Surrogate-model predictions

Li(110) [Im-3m] with a Tb(0001) [P63/mmc] overlayer; surrogate r2SCAN+rVV10; work of separation: 1.5 J/m²
NiAl(110) coating on CdF2(111); surrogate r2SCAN+rVV10 (remark: this method failed a lab check: a work of adhesion's change between two substrates); work of separation: 1 J/m²
Mo(110) coating on 4H-type SiC(11−20); surrogate r2SCAN+rVV10 (remark: this method failed its lab check); work of separation: 4.1 J/m²
MoO2(10-1) [P21/c] with a HfIr3(110) [Pm-3m] overlayer; surrogate r2SCAN+rVV10; work of separation: 2.8 J/m²
Ir(111) coating on Sb2O3(100); surrogate r2SCAN+rVV10 (remark: this method failed a lab check: a work of adhesion's change between two substrates); work of separation: 0.8 J/m²
MoTe2(001) [P21/m] with a TaMoN(001) [P4/nmm] overlayer; surrogate r2SCAN+rVV10; work of separation: 1.1 J/m²
BaSe3(100) [P-421m] with a ZrS2(0001) [P-3m1] overlayer; surrogate r2SCAN+rVV10; work of separation: 0.2 J/m²
CsHgF3(110) [Pm-3m] with a Ti3O(0001) [P-31c] overlayer; surrogate r2SCAN+rVV10 (remark: this method failed a lab check: work of separation); work of separation: 4.5 J/m²
F-43m GaAs(110) on Pnma Bi2S3(100); surrogate r2SCAN+rVV10; work of separation: 0.4 J/m²
GaSe(0001) [P-6m2] with a Mo2N(101) [I41/amd] overlayer; surrogate r2SCAN+rVV10 (remark: this method failed a lab check: work of separation); work of separation: 1.3 J/m²
Nb4AlC3(0001) [P63/mmc] with a PdAs2(111) [Pa-3] overlayer; surrogate r2SCAN+rVV10; work of separation: 3.8 J/m²
Pnma Co2Si(001) on P4/mbm KAlF4(001); surrogate r2SCAN+rVV10 (remark: this method failed a lab check: work of separation); work of separation: 0.2 J/m²
TiIr3(100) [Pm-3m] with an Al(110) [Fm-3m] overlayer; surrogate r2SCAN+rVV10; work of separation: 5.6 J/m²
AgInSe2(101) [I-42d] with an InTe(110) [Fm-3m] overlayer; surrogate r2SCAN+rVV10 (remark: this method failed a lab check: work of separation); work of separation: 0.5 J/m²
TbPO4(100) [I41/amd] with a WSi2(101) [I4/mmm] overlayer; surrogate r2SCAN+rVV10 (remark: this method failed a lab check: work of separation); work of separation: 0.9 J/m²
Pd7Se4(110) [P21212] with a Ni3B(001) [Pnma] overlayer; surrogate r2SCAN+rVV10; work of separation: 3.4 J/m²
TiAl(110) [P4/mmm] with a VN(100) [Fm-3m] overlayer; surrogate r2SCAN+rVV10; work of separation: 3.1 J/m²
Hf2N2S(0001) [P-3m1] with a BP(111)B [F-43m] overlayer; surrogate r2SCAN+rVV10; work of separation: 1.2 J/m²
BiOI(001) [P4/nmm] with a Pt2Si(101) [I4/mmm] overlayer; surrogate r2SCAN+rVV10 (remark: this method failed a lab check: work of separation); work of separation: 0.6 J/m²
ThSe2(101) [Pnma] with a VTc(100) [Pm-3m] overlayer; surrogate r2SCAN+rVV10 (remark: this method failed a lab check: work of separation); work of separation: 2.3 J/m²
Bi2O2Te(103) [I4/mmm] with a Ta(110) [Im-3m] overlayer; surrogate r2SCAN+rVV10 (remark: this method failed a lab check: work of separation); work of separation: 3.1 J/m²
V3B4(001) [Immm] with a Ti8Se3(20-1) [C2/m] overlayer; surrogate r2SCAN+rVV10; work of separation: 5 J/m²
P3121 Te(10-10) on P21/m PbTi3O7(100); surrogate r2SCAN+rVV10; work of separation: 0.3 J/m²
Fd-3m LaPt2(111) on Pnma IrSi(010); surrogate r2SCAN+rVV10; work of separation: 3.3 J/m²
Ni3Sn4(001) [C2/m] with a Cr3C2(101) [Pnma] overlayer; surrogate r2SCAN+rVV10; work of separation: 3.2 J/m²
I4/mcm Ta5Si3(110) on I4/mmm Pt2Si(101); surrogate r2SCAN+rVV10; work of separation: 4.2 J/m²
Mo(110) [Im-3m] with a Nb5Si3(110) [I4/mcm] overlayer; surrogate r2SCAN+rVV10; work of separation: 4.8 J/m²
Ni3Sn4(20-1) [C2/m] with a LaMg3(100) [Fm-3m] overlayer; surrogate r2SCAN+rVV10; work of separation: 2.4 J/m²
Ba2NF(10-14) [R-3m] with a VIr3(100) [Pm-3m] overlayer; surrogate r2SCAN+rVV10 (remark: this method failed a lab check: work of separation); work of separation: 2.2 J/m²
Al2TiO5(010) [Cmcm] with a PdGa(110) [P213] overlayer; surrogate r2SCAN+rVV10 (remark: this method failed a lab check: work of separation); work of separation: 0.9 J/m²
P4/mmm Ba2Nb5O9(001) on P-6m2 NbN(10-12); surrogate r2SCAN+rVV10; work of separation: 2.8 J/m²
SrCl2(110) [Fm-3m] with a RuIn3(101) [P42/mnm] overlayer; surrogate r2SCAN+rVV10; work of separation: 0.6 J/m²